{"formula": "interface of HgMgS (Hg fraction 0.4375) with ZnS0.6875Se0.125Te0.1875, (001) orientation, at the in-plane lattice constant of GaAs", "xc": "ML-HSE06 + SOC", "remark": "this method failed a lab check", "electron barrier from the first layer into the second [eV]": 0.92}
{"formula": "GaAs0.875Sb0.125/Al0.9375Ga0.0625As on Ge(110)", "xc": "ML-HSE06 + SOC", "remark": "this method failed a lab check", "electron barrier from the first layer into the second [eV]": 0.11}
{"formula": "interface of GaAsP (P fraction 0.75) with AlGaP (Al fraction 0.125), (001) orientation, at the in-plane lattice constant of In0.375Ga0.625P", "xc": "ML-HSE06 + SOC", "remark": "this method failed a lab check", "electron barrier from the first layer into the second [eV]": -0.15}
{"formula": "In0.6875Ga0.3125As0.5625P0.4375/In0.0625Al0.1875Ga0.75Sb on In0.55Ga0.45As(001)", "xc": "ML-HSE06 + SOC", "remark": "this method failed a lab check", "electron barrier from the first layer into the second [eV]": 0.77}
{"formula": "interface of InAlP (In fraction 0.375) with InAlAs (In fraction 0.875), (001) orientation, at the in-plane lattice constant of GaAs", "xc": "ML-HSE06 + SOC", "remark": "this method failed a lab check", "electron barrier from the first layer into the second [eV]": -0.48}
{"formula": "interface of Si0.78125Ge0.125Sn0.09375 with SiGe (Ge fraction 0.59375), (001) orientation, at the in-plane lattice constant of Si0.75Ge0.25", "xc": "ML-HSE06 + SOC", "remark": "this method failed a lab check", "electron barrier from the first layer into the second [eV]": 0.20}
{"formula": "interface of Al0.9375Ga0.0625As0.1875Sb0.8125 with HgCdTe (Hg fraction 0.3125), (110) orientation, at the in-plane lattice constant of GaSb", "xc": "ML-HSE06 + SOC", "remark": "this method failed a lab check", "electron barrier from the first layer into the second [eV]": -0.67}
{"formula": "In0.125Ga0.875P/In0.125Al0.875P on AlAs0.5P0.5(001)", "xc": "ML-HSE06 + SOC", "remark": "this method failed a lab check", "electron barrier from the first layer into the second [eV]": -0.39}